Estimates for ideal, clean interfaces

[ML-r²SCAN+rVV10] cubic Pd3Sn(100)/face-centered cubic Pd(111) interface: ideal work of separation (W_sep) = 3.42 J m-2
[ML-r²SCAN+rVV10] orthorhombic HfSi2(010)/orthorhombic Ca3VN3(100) interface (remark: this method failed a lab check: work of separation): ideal work of separation (W_sep) = 1.9 J m-2
[ML-r²SCAN+rVV10] P4/mmm FePt(101) on F-43m BP(100) (remark: this method failed a lab check: work of separation): ideal work of separation (W_sep) = 3.2 J m-2
[ML-r²SCAN+rVV10] face-centered cubic Ni(100)/cubic GaSb(100) interface (remark: this method failed a lab check: work of separation): ideal work of separation (W_sep) = 2.62 J m-2
[ML-r²SCAN+rVV10] P63/mmc Pt2Si3(0001) on Fm-3m Co2FeAl(111): ideal work of separation (W_sep) = 4.93 J m-2
[ML-r²SCAN+rVV10] face-centered cubic Au(110)/TiSi2(001) [Fddd] interface: ideal work of separation (W_sep) = 2.95 J m-2
[ML-r²SCAN+rVV10] hexagonal WN(0001)/body-centered cubic Li(100) interface: ideal work of separation (W_sep) = 4.23 J m-2
[ML-r²SCAN+rVV10] hexagonal Hf2S(10-12)/monoclinic ZrO2(11-1) interface (remark: this method failed a lab check: work of separation): ideal work of separation (W_sep) = 2.22 J m-2
[ML-r²SCAN+rVV10] cubic Co2MnSi(211)/tetragonal Ta2Ni(211) interface: ideal work of separation (W_sep) = 4.88 J m-2
[ML-r²SCAN+rVV10] tetragonal Ag2BaGeS4(110)/trigonal Li2CeP2(0001) interface: ideal work of separation (W_sep) = 0.82 J m-2
[ML-r²SCAN+rVV10] body-centered cubic Na(100)/cubic NbN(100) interface: ideal work of separation (W_sep) = 0.64 J m-2
[ML-r²SCAN+rVV10] P63/mmc Mg(0001) on Pm-3n V3Ge(111): ideal work of separation (W_sep) = 2.34 J m-2